# Machine-learning estimates for materials that may not exist (not first-principles results)

Task: estimate the ML-PBEsol result for the (1$\bar{1}$1) facet of Cu$_6$Zn$_2$Ge [P$\bar{1}$, no. 2].
Answer: γ$_{surf}$ 1.2 J m-2

Task: estimate the ML-r²SCAN result for the (011) facet of CaMg$_5$Pd$_6$ [P2/m, no. 10].
Answer: γ$_{surf}$ 1.1 J m-2

Task: estimate the ML-r²SCAN result for the (11$\bar{2}$0) facet of Li$_2$B$_3$SbO$_8$ [R$\bar{3}$m, no. 166].
Answer: γ$_{surf}$ 0.9 J m-2

Task: estimate the ML-r²SCAN result for the (010) facet of Pa$_2$MoBi [C2/m, no. 12].
Answer: γ$_{surf}$ 1.1 J m-2

Q: What does ML-r²SCAN give for the (121) facet of Ba$_3$Mg$_4$Si$_4$ [Immm, no. 71]?
A: The γ$_{surf}$ is 0.7 J m-2.

Q: What does ML-r²SCAN give for the (001) surface of Ca2ZnBS3Br [Pmn21]?
A: The γ$_{surf}$ is 0.3 J m-2.

Task: estimate the ML-r²SCAN result for the (113) facet of FePt$_7$Ge$_2$ [Pmm2, no. 25].
Answer: γ$_{surf}$ 1.5 J m-2

Q: What does ML-PBEsol give for the (22$\bar{1}$) facet of BGeO$_3$ [Cc, no. 9]?
A: The γ$_{surf}$ is 0.6 J m-2.

Task: estimate the ML-r2SCAN+rVV10 result for the (10$\bar{1}$0) facet of Y$_2$Sr$_4$O$_9$ [P$\bar{3}$c1, no. 165].
Answer: γ$_{surf}$ 1.0 J m-2

Q: What does ML-r²SCAN give for the (118) facet of CuIn$_2$AsS$_2$ [I$\bar{4}$m2, no. 119]?
A: The γ$_{surf}$ is 0.5 J m-2.

Q: What does ML-r²SCAN give for the (10-11) surface of ZrSn [P63/mmc]?
A: The γ$_{surf}$ is 1.1 J m-2.

Q: What does ML-r2SCAN+rVV10 give for the (0001) surface of SrGa2 [P63/mmc]?
A: The γ$_{surf}$ is 0.9 J m-2.